Estimates, from a fitted model

In addition, the ML-estimated highest phonon frequency of Ti₅Bi₂O₁₃ is 110 meV.
By comparison, the ML-estimated static permittivity of BrISr is 6.4.
Just to confirm, the room-temperature ML-estimated band-gap energy of CsNaWO₄ is 5.03 eV.
YBi₁₂Os₄ has an ML-estimated bulk modulus of 104 GPa at room temperature.